A machine-learned model estimated all of the following values to approximate the stated functional; they are not calculations or measurements. Some random noise has been added.

The surrogate HSE number for the E_bind (positive means attraction) for neutral defects of Bi on Ge's site next to Bi on Ge's site in zinc-blende SiGe (F-43m, an ordered alloy) is about 0.0 eV.
Within the surrogate HSE approximation, the binding energy (positive if they attract) (between neutral defects) for the Be_Zr–Agᵢ center in baddeleyite (zirconia) takes the value 5.3 eV.
Density functional theory with surrogate HSE puts the binding energy for neutral defects (energy released on pairing) for the complex formed by interstitial Mo and interstitial Au in Si at about 0.7 eV.
For Rh(111) on Si-terminated La2SiO5(010) with 11.3 Cl atoms per square nanometre trapped beneath the film (remark: not checked against measurements), the surrogate r²SCAN work of separation (relaxed, with the impurity staying on whichever surface gives the lower energy) is 0.38 J m-2.
Density functional theory with surrogate r²SCAN puts the segregation energy (best interface site versus semiconductor bulk, negative values favour pile-up) for the Au interstitial at the interface of Si(001) with an overlayer of NbPtSi (remark: an idealized interface) at -2.3 eV.
This section concerns S on P's site next to interstitial N in zinc-blende InP (F-43m), whose binding energy E_b (neutral pair from neutral constituents, positive means attraction) in surrogate HSE is 1.23 eV.
For reference, the surrogate HSE binding energy (positive if they attract) (between neutral defects) for an oxygen self-interstitial next to platinum in an interstitial position in rutile TiO2 is about 1.6 eV.
Checked the surrogate HSE binding energy (positive if they attract) (between neutral defects) for Al at an interstitial site complexed with Co at an interstitial site in bixbyite indium oxide (Ia$\bar{3}$, no. 206) and got -0.2 eV.
Checked the surrogate HSE binding energy Eb for neutral defects (positive = bound) for the Taᵢ-Li_La complex in rhombohedral lanthanum aluminium oxide and got about 9.00 eV.
Using surrogate HSE, we find that the interstitial detachment energy (cost of moving the added interstitial far from the cluster, all species neutral) for the complex formed when a single S interstitial joins a vacancy with one In on neighbouring lattice sites in α-Ge is 3.4 eV.
Method: surrogate HSE; property: binding energy (positive if they attract) (between neutral defects); structure: a complex of a substitutional N impurity at the Ge site and a Cr interstitial defect (N_{Ge}–Cr_{i}) in zinc-blende Si0.5Ge0.5 (F-43m, an ordered alloy); value: 2.6 eV.
Within the surrogate HSE approximation, the total complex binding energy (summed formation energies of the neutral constituents minus that of the neutral cluster) for a vacancy decorated with one P and one Sn on adjacent substitutional sites in diamond-cubic Ge (Fd-3m) takes the value 2.0 eV.
For a system consisting of a layer of Os(0001) on a substrate of C54-type TiSi2(010) with N at 2.5 atoms per nm² sandwiched between them (remark: not checked against measurements), the surrogate r²SCAN impurity-modified work of separation is 3.3 J m-2.
Checked the surrogate r²SCAN+rVV10 relaxed separation work for the RuAl(110)/CaF2(110) boundary decorated with S at 6.0 atoms per nm² (remark: this method failed a lab check: a work of adhesion's change between two substrates) and got 0.73 J m-2.
The surrogate r²SCAN functional places the work of separation (relaxed, with the impurity staying on whichever surface gives the lower energy) for the Al3Sc(111)/VSi-terminated V3Si(001) interface with Cl at a coverage of 0.15 ML (remark: not checked against measurements) at about 1.0 J m-2.
